Surrogate-model predictions for known or invented materials:

an ML model of a dielectric-dependent hybrid with spin–orbit coupling run on β-Ga1.25Al0.75O3/β-In0.5Al1.5O3 heterostructure (substrate: β-Al0.5Ga1.5O3(010)) (remark: this method failed a lab check) finished: valence band step from β-Al1.5In0.5O3 to β-Al0.75Ga1.25O3 = 0.25 eV
ML-r2SCAN meta-GGA run on Pt10InTa3 (space group #123), neutral vacant Ta site (Va_Ta), Ta-rich finished: energy of formation = 1.23 eV
ML-r2SCAN+rVV10 run on BaAg2GeTe3S (space group #8), T = 300 K finished: κ_lat without phonon-isotope scattering = 0.49 W/(m·K)
ML-r2SCAN meta-GGA run on MnRe3C (space group #71) finished: resistivity ρ at 300 K = 38.8 uOhm cm
ML-r2SCAN meta-GGA run on crystalline ScAuN2 gate electrode on HfO2 (remark: a learned potential made the glass; this method failed a lab check) finished: effective work function of the metal on the dielectric = 4.19 eV
ML-r2SCAN meta-GGA run on Pt3CuLa2Li2O8(100) slab (space group #25) finished: E_surf = 1.14 J m⁻²
ML-r2SCAN meta-GGA run on TaTi2Ge (space group #123) finished: unscreened plasma frequency = 3.93 eV
ML-r2SCAN+rVV10 run on C12H16N6NiO2S2 (space group P-1) finished: hole effective mass = 9.6 m₀
ML-r2SCAN meta-GGA run on Al5As3Se3 (space group Cm), (010) surface finished: E_surf = 0.67 J m⁻²
ML-HSE06 hybrid DFT run on Pb3BiAuS5 (space group Cm), interstitial S (remark: further charges may be stable) finished: ε(+/0) − E_v = 0.41 eV
ML-r2SCAN with HSE06 band edges run on HfRh3/Cd2SeTe (110) contact (remark: this method failed a lab check) finished: φ_Bn = -0.17 eV
ML-r2SCAN meta-GGA run on Zr3Th2Si4(110) slab (space group #14) finished: E_surf = 1.76 J m⁻²